Machine-learning estimates, not calculations

compound	space group	system	functional	remark	result
anatase TiO2	I41/amd	C on O's site next to Cl on O's site	estimated HSE06	-	E_bind for neutral pair from neutral constituents (positive if bound) 0.83 eV
wurtzite GaN	-	W_Ga–Be_i center	estimated HSE06	shallow levels aren't counted	(+2/+1) thermodynamic transition level above the valence band edge 2.61 eV
cubic GaAs	-	B_Ga–Nb_Ga center	ML-HSE06	-	E_bind for (B_Ga–Nb_Ga)[+2] from B_Ga[0] + Nb_Ga[+2] (positive if bound) -0.05 eV
zinc blende BAs	No. 216	Zr interstitial migration, q=+1	ML-predicted r²SCAN	-	migration barrier 2.78 eV